Formula & Symmetry & Case & Theory & Migration energy [eV] \\
\hline
LaF$_3$ & #62 & F vacancy hopping, ion charge: -1, path: the easiest & ML-r²SCAN on a learned potential's paths & 0.18 \\
Mg$_3$Al$_2$As$_4$ & #15 & Mg vacancy hopping, ion charge: 2, path: the easiest & ML-r²SCAN+rVV10 on a learned potential's paths & 0.77 \\
TiTa$_3$Ru$_4$ & #47 & Ta vacancy hopping, path: the easiest & ML-r²SCAN on a learned potential's paths & 1.90 \\
CsZnBi & #63 & diffusion of interstitial Cs, ion charge: 2, path: the easiest & ML-HSE06 on a learned potential's paths & 0.12 \\
Ag$_2$HgSiS$_4$ & #31 & Ag vacancy hopping, ion charge: 1, path: the easiest & ML-HSE06 on a learned potential's paths & 0.43 \\
Ba$_5$Nb$_4$O$_{15}$ & #165 & Ba vacancy hopping, ion charge: 2, path: the easiest & ML-HSE06 on a learned potential's paths & 0.84 \\
CeVO$_4$ & #14 & Ce vacancy hopping, ion charge: 3, path: the easiest & ML-HSE06 on a learned potential's paths & 2.08 \\
Sr$_2$YNi$_2$AlO$_7$ & #46 & Ni vacancy hopping, ion charge: 3, path: the easiest & ML-HSE06 on a learned potential's paths & 1.76 \\
Si$_2$Bi$_4$Se$_5$S$_5$ & #14 & Bi vacancy hopping, ion charge: 3, path: the easiest & ML-r²SCAN on a learned potential's paths & 1.13 \\
MgReN3 & Ama2 & N migration by the vacancy mechanism, charge: -3, path: the easiest & ML-HSE06 on a learned potential's paths & 1.16 \\
Sr$_5$NbN$_5$ & #57 & Sr vacancy hopping, ion charge: 2, path: the easiest & ML-HSE06 on a learned potential's paths & 0.98 \\
InSe & #58 & Se vacancy hopping, ion charge: -2, path: the easiest & ML-HSE06 on a learned potential's paths & 0.71 \\
Dy$_{14}$Sc$_2$Te$_{16}$SeS$_7$ & #166 & S vacancy hopping, ion charge: -2, path: the easiest & ML-HSE06 on a learned potential's paths & 2.05 \\
GeTi2O6 & C2/c & O migration by the vacancy mechanism, charge: -2, path: the easiest & ML-HSE06 on a learned potential's paths & 0.73 \\
C$_3$H$_8$ON$_2$ & #43 & H vacancy hopping, ion charge: 2, path: the easiest & ML-r²SCAN on a learned potential's paths & 0.41 \\
Sr$_2$ZrZn$_2$Sn$_3$O$_{12}$ & #2 & diffusion of interstitial Sr, ion charge: 2, path: the easiest & ML-r²SCAN on a learned potential's paths & 1.10 \\
Tl$_2$NiMnO$_6$ & #73 & diffusion of interstitial Mn, ion charge: 1, path: the easiest & ML-r²SCAN on a learned potential's paths & 1.29 \\
La$_2$Si$_2$O$_7$ & #2 & La vacancy hopping, ion charge: 3, path: the easiest & ML-HSE06 on a learned potential's paths & 2.87 \\
SrF$_2$ & #141 & F vacancy hopping, ion charge: -1, path: the easiest & ML-HSE06 on a learned potential's paths & 0.18 \\
double perovskite Ca$_2$ZnWO$_6$ & - & Zn vacancy hopping, ion charge: 2, path: the easiest & ML-r²SCAN on a learned potential's paths & 2.35 \\
GaN & F-43m & N migration by the vacancy mechanism, charge: -3, path: the easiest & ML-HSE06 on a learned potential's paths & 2.89 \\
Li$_2$BiNbO$_6$ & #146 & Li vacancy hopping, ion charge: 1, path: the easiest & ML-HSE06 on a learned potential's paths & 1.28 \\
ScSnSbS$_5$ & #62 & Sb vacancy hopping, ion charge: 3, path: the easiest & ML-HSE06 on a learned potential's paths & 1.09 \\
Ho2CuO4 & I4/mmm & Cu migration by the vacancy mechanism, charge: 2, path: the easiest & ML-HSE06 on a learned potential's paths & 1.32 \\
Sr$_2$ZnO$_3$ & #15 & Zn vacancy hopping, ion charge: 2, path: the easiest & ML-r²SCAN on a learned potential's paths & 3.04 \\
Nb$_3$VO$_{10}$ & #14 & diffusion of interstitial Nb, ion charge: 2, path: the easiest & ML-HSE06 on a learned potential's paths & 1.87 \\
SiB$_3$N$_4$ & #166 & B vacancy hopping, ion charge: 3, path: the easiest & ML-HSE06 on a learned potential's paths & 2.21 \\
MgNbRuAl & F-43m & Ru migration by the interstitial mechanism, path: the easiest & ML-r²SCAN on a learned potential's paths & 0.91 \\
AgTeSe$_2$ & #139 & diffusion of interstitial Se, path: the easiest & ML-r²SCAN+rVV10 on a learned potential's paths & 0.21 \\
Ba$_2$In$_2$Sn$_2$As & #12 & diffusion of interstitial As, path: the easiest & ML-r²SCAN+rVV10 on a learned potential's paths & 0.53 \\
Ga$_3$BAs$_4$ & #121 & diffusion of interstitial B, ion charge: 3, path: the easiest & ML-r²SCAN on a learned potential's paths & 0.99 \\
K$_2$TiOClI$_5$ & #62 & K vacancy hopping, ion charge: 1, path: the easiest & ML-HSE06 on a learned potential's paths & 0.44 \\